A fitted model's guesses for known or invented materials (not simulated directly)

Calculations on Rb<sub>8</sub>YPu<sub>6</sub>CrS<sub>16</sub> [I4/m, tetragonal] with ML-r²SCAN+rVV10 yield an effective mass of holes in the a–b plane of 21.8 m₀.